Machine-learning estimates, not calculations

Q: What does surrogate r2SCAN+rVV10 give for I4/mcm Nb$_{5}$Ge$_{3}$(110) on top of Pm$\bar{3}$n V$_{3}$Sb(100)?
A: The W$_{sep}$ is 4.1 J/m^2.

Task: estimate the surrogate r2SCAN+rVV10 result for Pm-3n V3Sn(111) on F-43m NiMnSb(111).
Answer: W$_{sep}$ 3.9 J/m^2

Task: estimate the surrogate r2SCAN+rVV10 result for P2$_{1}$/c As$_{2}$Se$_{3}$(010) on top of Pm$\bar{3}$m CsAu(110).
Answer: W$_{sep}$ 0.5 J/m^2

Task: estimate the surrogate r2SCAN+rVV10 result for Pm$\bar{3}$m BaNbO$_{3}$(100) on top of Pmmm KAuO$_{2}$(010) (remark: this method failed a lab check: work of separation).
Answer: W$_{sep}$ 0.7 J/m^2